{"compound": "Ir(001) bonded to Sn-terminated Ti₂SnC(0001) (211 MAX type)", "method": "ML-r2SCAN+rVV10", "remark": "this method failed a lab check", "Young's contact angle [deg]": 79}
{"compound": "Cu₃Au(111) bonded to BeO(10−10) (wurtzite type)", "method": "ML-r2SCAN+rVV10", "remark": "this method failed a lab check", "Young's contact angle [deg]": 127}
{"compound": "Cu₃Au(111) bonded to TiSi(001) (FeB type)", "method": "ML-r2SCAN+rVV10", "remark": "this method failed a lab check", "Young's contact angle [deg]": 42}
{"compound": "Ta(110) on GeO2(0001) (quartz structure)", "method": "ML-r2SCAN+rVV10", "remark": "this method failed a lab check", "Young's contact angle [deg]": 100}
{"compound": "Na(110) on Sr-ended SrZrO3(101) (orthorhombic perovskite structure)", "method": "ML-r2SCAN+rVV10", "remark": "this method failed a lab check", "Young's contact angle [deg]": 2}
{"compound": "Ir(001) on B-ended ReB2(0001) (rhenium diboride structure)", "method": "ML-r2SCAN+rVV10", "remark": "this method failed a lab check", "Young's contact angle [deg]": 78}
{"compound": "Al₃Sc(111) bonded to ThO₂(110) (fluorite type)", "method": "ML-r2SCAN+rVV10", "remark": "this method failed a lab check", "Young's contact angle [deg]": 104}
{"compound": "CuAu(101) on Sn-ended Zr2SnC(0001) (211 MAX structure)", "method": "ML-r2SCAN+rVV10", "remark": "this method failed a lab check", "Young's contact angle [deg]": 49}